# Properties predicted by machine learning for real and hypothetical materials

ML-r2SCAN+rVV10 with HSE06 band edges gives cubic KCl(110) grown on hexagonal LaSeF(10$\bar{1}$0) a valence band step from LaSeF to KCl of -2.42 eV.

ML-r2SCAN+rVV10 with HSE06 band edges predicts that tetragonal KrF$_{2}$(101) grown on cubic BaSnO$_{3}$(100) has a valence band step from BaSnO$_{3}$ to KrF$_{2}$ of -2.37 eV.

ML-r2SCAN+rVV10 with HSE06 band edges gives cubic Xe(100) grown on hexagonal PbI$_{2}$(0001) [4H polytype] a valence band step from PbI$_{2}$ to Xe of -1.52 eV.

ML-r2SCAN+rVV10 with HSE06 band edges predicts that cubic CaSe(100) grown on cubic CdTe(110) has a valence band step from CdTe to CaSe of -0.41 eV.

ML-r2SCAN+rVV10 with HSE06 band edges predicts that P-6m2 InSe(0001) on F-43m GaN(110), fit 3 has a valence band step from GaN to InSe of 0.67 eV.

ML-r2SCAN+rVV10 with HSE06 band edges predicts that P63/mmc InGaO3(0001) on R-3m Al4C3(0001), fit 2 has a valence band step from Al$_{4}$C$_{3}$ to InGaO$_{3}$ of -3.37 eV.

ML-r2SCAN+rVV10 with HSE06 band edges predicts that orthorhombic Sb$_{2}$Se$_{3}$(101) grown on hexagonal SrP(10$\bar{1}$0) has a valence band step from SrP to Sb$_{2}$Se$_{3}$ of -0.67 eV.

ML-r2SCAN+rVV10 with HSE06 band edges gives fluorite CaF$_{2}$(110) grown on trigonal HfS$_{2}$(0001) a valence band step from HfS$_{2}$ to CaF$_{2}$ of -1.96 eV.

ML-r2SCAN+rVV10 with HSE06 band edges predicts that cubic SrN$_{2}$O$_{6}$(100) grown on orthorhombic ZnGeN$_{2}$(010) has a valence band step from ZnGeN$_{2}$ to SrN$_{2}$O$_{6}$ of -2.39 eV.

ML-r2SCAN+rVV10 with HSE06 band edges gives cubic Xe(110) grown on tetragonal MgH$_{2}$(100) a valence band step from MgH$_{2}$ to Xe of -0.94 eV.

ML-r2SCAN+rVV10 with HSE06 band edges gives orthorhombic Sr$_{2}$Sn(100) grown on orthorhombic YFeO$_{3}$(100) a valence band step from YFeO$_{3}$ to Sr$_{2}$Sn of 2.82 eV.

ML-r2SCAN+rVV10 with HSE06 band edges gives tetragonal GeO$_{2}$(100) grown on cubic BeS(100) a valence band step from BeS to GeO$_{2}$ of -2.73 eV.

ML-r2SCAN+rVV10 with HSE06 band edges predicts that P212121 GeF2(101) on P-4m2 InGaSb2(100) [zincblende (110)] has a valence band step from InGaSb$_{2}$ to GeF$_{2}$ of -2.95 eV.

ML-r2SCAN+rVV10 with HSE06 band edges predicts that orthorhombic AlO$_{2}$H(100) grown on rhombohedral SrNiF$_{6}$(11$\bar{2}$0) has a valence band step from SrNiF$_{6}$ to AlO$_{2}$H of 2.08 eV.

ML-r2SCAN+rVV10 with HSE06 band edges predicts that orthorhombic Bi$_{2}$SiO$_{5}$(100) grown on orthorhombic P$_{2}$O$_{5}$(100) has a valence band step from P$_{2}$O$_{5}$ to Bi$_{2}$SiO$_{5}$ of 2.32 eV.

ML-r2SCAN+rVV10 with HSE06 band edges predicts that hexagonal InN(11$\bar{2}$0) grown on tetragonal Ba$_{2}$CaWO$_{6}$(112) has a valence band step from Ba$_{2}$CaWO$_{6}$ to InN of 1.76 eV.